Estimated by a model fitted to DFT

Diffusion of interstitial Fe in Si (q=+2) was studied in estimated r2SCAN, where its migration barrier equals 0.75 eV. Within ML-estimated r2SCAN, diffusion of interstitial Co in GeO<sub>2</sub> (#152) (α-quartz, q=+3) is found to have a migration barrier of 0.5 eV. Within ML-predicted r2SCAN, diffusion of interstitial I in aluminum nitride AlN (q=-1) is found to have a migration barrier of 1.42 eV. O-vacancy-assisted migration of O-site C in hafnium oxide HfO<sub>2</sub> (#29) (polar orthorhombic, q=+2) was studied in ML-estimated r2SCAN, where its migration barrier equals 1.47 eV. N migration by the vacancy mechanism in ZrO2 (P42/nmc) (tetragonal, on O's site, paired with a vacancy of O, charge +3) was studied in ML-estimated HSE06, where its migration barrier equals 1.76 eV. Ti migration by the vacancy mechanism in ZnSe (F-43m) (zinc-blende, on Zn's site, paired with a vacancy of Zn, charge -1) was studied in estimated r2SCAN, where its migration barrier equals 1.5 eV. P migration by the vacancy mechanism in TaC (Fm-3m) (rock-salt, on C's site, paired with a vacancy of C) was studied in surrogate r2SCAN, where its migration barrier equals 3.91 eV. Within ML-r2SCAN, Fe migration by the interstitial mechanism in ZnTe (F-43m) (zinc-blende, charge +3) is found to have a migration barrier of 0.75 eV. Within ML-estimated HSE06, N migration by the interstitial mechanism in MgO (Fm-3m) (rock-salt, charge +3) is found to have a migration barrier of 1.43 eV. O migration by the interstitial mechanism in GaP (F-43m) (zinc-blende, charge -2) was studied in ML-predicted r2SCAN, where its migration barrier equals 1.78 eV. Diffusion of interstitial F in zinc sulfide ZnS (#216) (zinc-blende, q=+1) was studied in ML-HSE06, where its migration barrier equals 1.69 eV. Within ML-r2SCAN, diffusion of interstitial Ge in BN (#216) (zinc-blende, q=+2) is found to have a migration barrier of 2.78 eV. Within ML-estimated r2SCAN, diffusion of interstitial O in aluminum arsenide AlAs (q=0) is found to have a migration barrier of 2.06 eV. Diffusion of interstitial vanadium in indium phosphide InP (q=+5) was studied in estimated r2SCAN, where its migration barrier equals 2.23 eV. As-vacancy-assisted migration of As-site P in gallium arsenide GaAs (q=-2) was studied in ML-estimated r2SCAN, where its migration barrier equals 2.57 eV. Within ML-r2SCAN, O-vacancy-assisted migration of O-site Se in titanium oxide TiO<sub>2</sub> (#141) (anatase, q=+2) is found to have a migration barrier of 2.19 eV. Within surrogate r2SCAN, diffusion of interstitial Si in lanthanum aluminum oxide LaAlO<sub>3</sub> (#167) (rhombohedral, q=+4) is found to have a migration barrier of 2.22 eV. Within ML-estimated r2SCAN, W migration by the interstitial mechanism in Cu2O (Pn-3m) (cuprite, charge +1) is found to have a migration barrier of 0.9 eV. Within surrogate r2SCAN, C-vacancy-assisted migration of C-site W in CSi (#186) (4H, q=0) is found to have a migration barrier of 4.91 eV. Within estimated r2SCAN, diffusion of interstitial Au in yttrium fluoride YF<sub>3</sub> (#62) (orthorhombic, q=-1) is found to have a migration barrier of 0.94 eV. Within surrogate r2SCAN, Ni-vacancy-assisted migration of Ni-site W in nickel silicide NiSi (#62) (orthorhombic) is found to have a migration barrier of 2.56 eV. Within surrogate HSE06, diffusion of interstitial S in GeSi (#216) (ordered zinc-blende, q=+2) is found to have a migration barrier of 1.46 eV. Diffusion of interstitial Ge in HfO<sub>4</sub>Si (#141) (zircon-type, q=-2) was studied in ML-estimated r2SCAN, where its migration barrier equals 0.81 eV. Diffusion of interstitial Mo in gallium antimonide GaSb (q=+1) was studied in ML-HSE06, where its migration barrier equals 1.04 eV. Diffusion of interstitial C in cadmium telluride CdTe (q=+4) was studied in ML-predicted r2SCAN, where its migration barrier equals 1.2 eV. Within estimated r2SCAN, diffusion of interstitial Sr in C (#227) (diamond-cubic, q=+2) is found to have a migration barrier of 2.76 eV. Ru migration by the interstitial mechanism in In2O3 (Ia-3) (bixbyite, charge 0) was studied in surrogate r2SCAN, where its migration barrier equals 1.62 eV. Within ML-estimated r2SCAN, diffusion of interstitial H in gallium nitride GaN (q=-1) is found to have a migration barrier of 1.67 eV. Within ML-r2SCAN, Ti-vacancy-assisted migration of Ti-site Nb in titanium carbide TiC (#225) (rock-salt) is found to have a migration barrier of 5.44 eV. Diffusion of interstitial C in N<sub>2</sub>OSi<sub>2</sub> (#36) (orthorhombic, q=+2) was studied in estimated HSE06, where its migration barrier equals 1.4 eV. Se migration by the vacancy mechanism in ZnO (P63mc) (wurtzite, on O's site, paired with a vacancy of O, charge +2) was studied in ML-predicted r2SCAN, where its migration barrier equals 1.75 eV. Diffusion of interstitial Pd in lanthanum oxide La<sub>2</sub>O<sub>3</sub> (#164) (hexagonal, q=+3) was studied in ML-estimated r2SCAN, where its migration barrier equals 1.46 eV.